Surrogate-model predictions

## Pm-3m TiRe(111) on Pm-3m HoMg(100)
surrogate r2SCAN+rVV10 results
work of separation: 3.62 J/m2

## cubic rubidium fluoride (100) with a cubic TmAu(100) overlayer
surrogate r2SCAN+rVV10 results
remark: this method failed a lab check: work of separation
work of separation: 0.57 J/m2

## tetragonal nickel fluoride (110) with a tetragonal Ca₄As₂O(001) overlayer
surrogate r2SCAN+rVV10 results
work of separation: 0.78 J/m2

## orthorhombic titanium digermanide (010) with a face-centered cubic rhodium(100) overlayer
surrogate r2SCAN+rVV10 results
work of separation: 4.38 J/m2

## rhombohedral RbTbSe₂(0001) with a tetragonal platinum(II) sulfide (101) overlayer
surrogate r2SCAN+rVV10 results
work of separation: 0.41 J/m2

## orthorhombic barium iodide (001) with a hexagonal scandium oxysulfide (0001) overlayer
surrogate r2SCAN+rVV10 results
work of separation: 0.28 J/m2

## Cr(110) on Si-ended V3Si(111) (A15 structure)
surrogate r2SCAN+rVV10 results
remark: this method has passed no lab check, and failed one on pairs that react
work of separation: 3.93 J/m2

## Pm-3m NbIr3(100) on I-42d CuInS2(101)
surrogate r2SCAN+rVV10 results
remark: this method failed a lab check: work of separation
work of separation: 2.55 J/m2

## hexagonal yttrium disilicide (112̄0) with a monoclinic tantalum triselenide (102̄) overlayer
surrogate r2SCAN+rVV10 results
work of separation: 0.76 J/m2

## cubic carbon(100) with a rutile-type ruthenium dioxide (100) overlayer
surrogate r2SCAN+rVV10 results
remark: this method failed a lab check: work of separation
work of separation: 5.27 J/m2

## hexagonal Nb₃S₄(101̄0) with a C15 PrPt₂(110) overlayer
surrogate r2SCAN+rVV10 results
work of separation: 2.11 J/m2

## P21/m Pt6Si5(001) on P63/mmc Nb4AlC3(0001)
surrogate r2SCAN+rVV10 results
work of separation: 4.44 J/m2